# A fitted model's guesses for known or invented materials (not simulated directly)

ML-RPBE gives the (10-10) face of magnesium titanium niobium nitride (MgTiNbN<sub>3</sub>) (P6<sub>3</sub>mc, #186) an adsorption energy of OH calculated with the RPBE functional of -1.72 eV. ML-RPBE gives the (10-12) face of zirconium iridium germanide (Zr<sub>2</sub>Ir<sub>3</sub>Ge) (P6<sub>3</sub>/mmc, #194) a ΔE_H (RPBE) of -0.61 eV. an ML model of the study of adsorption in HSE06 (starting from r2SCAN's structures) gives HfSiO<sub>4</sub> (11-1) (P2/c, #13) a H adsorption energy (HSE06) of 1.19 eV. ML-r²SCAN gives CaBi<sub>6</sub>O<sub>4</sub>(VO<sub>4</sub>)<sub>4</sub> (001) (P-1, #2) a H<sub>2</sub>O adsorption energy (r2SCAN) of -0.75 eV. ML-RPBE predicts that selenospinel CuRh<sub>2</sub>Se<sub>4</sub> (311) has a ΔE_C (RPBE) of 3.31 eV. an ML model of the study of adsorption in HSE06+D4 (starting from r2SCAN's structures) gives the (010) face of francium cobalt selenide (FrCoSe<sub>2</sub>) (Ibam, #72) a CO adsorption energy (HSE06+D4) of -0.26 eV. ML-RPBE predicts that the (100) surface of Y2MnGe (P21/m) has a ΔE_H (RPBE) of -0.67 eV. ML-RPBE gives the (102) face of copper magnesium manganese sulfide (Cu<sub>2</sub>MgMnS<sub>4</sub>) (I-42m, #121) an adsorption energy of CO calculated with the RPBE functional of -0.53 eV. ML-r²SCAN predicts that the (110) surface of SnIr2O6 (P42/mnm) has a meta-GGA (r2SCAN) adsorption energy for *S of -0.66 eV. ML-RPBE predicts that the (100) surface of Sr2RuO4 (P21/c) has a ΔE_N (RPBE) of 1.89 eV. an ML model of the study of adsorption in HSE06+D4 (starting from r2SCAN's structures) gives the (001) face of barium cobalt oxide (BaCo<sub>2</sub>O<sub>4</sub>) (P2<sub>1</sub>/m, #11) an energy of adsorption of hydrogen from D4-corrected HSE06 of -0.28 eV. ML-RPBE gives the (011) face of Ho-Ti-Al compound HoTiAl (Imma, #74) a ΔE_S (RPBE) of -3.25 eV.